According to ML-r2SCAN+rVV10, C5HBrClN3S (space group P21/c) has an average volume per atom of 15 Å3/atom.